Output of a DFT surrogate (not calculations):

When MgAl2Ga (P63/mmc) is calculated with ML-r2SCAN, the states at Fermi level is 0.356 per eV per atom.

When Ni5ZnN2 (Pmmm) is calculated with ML-r2SCAN, the magnetisation is 0.026 T.

When hexagonal LaHIBr (P63mc, #186) is calculated with ML-r2SCAN+rVV10, the hole mass (in the ab plane) is 2.35 m_e.

When monoclinic Ta8Nb3Ni3Pt5 (C2/m, #12) is calculated with ML-r2SCAN, the net moment is 0.000 μB per atom.

We ran ML-r2SCAN on trigonal Mg3Zr4Sc8Cu15 (P3, #143) and found that its Young's modulus is 105 GPa.

We ran ML-r2SCAN, of the electrons alone, at long wavelengths on monoclinic LiSbS2 (C2/c, #15) and found that its birefringence is 0.617.

When orthorhombic Li2ZnCl4 (lithium zinc chloride) (Pnma, #62) is calculated with ML-r2SCAN shifted to the HSE06 gap+SOC, the refractive index at 589 nm is 1.74.

When tetragonal La2Pd3MgSn4 (P-4m2, #115) is calculated with ML-r2SCAN, the reflectance (633 nm) is 50.2 %.

We ran ML-r2SCAN+SOC on Rb2SeCl4 (I4/mmm) and found that its valence spin splitting is 0.00 meV.

We ran ML-r2SCAN+rVV10 on tetragonal Fe2RhSe6 (P4/mmm, #123) and found that its reflectance (550 nm) is 48.2 %.

When monoclinic Pd5V (C2/m, #12) is calculated with ML-r2SCAN, the interband ε2 (2 eV) is 28.5.

We ran ML-r2SCAN on tetragonal V8CoNiIr2Pd6 (P4/mmm, #123) and found that its magnetisation is 0.011 T.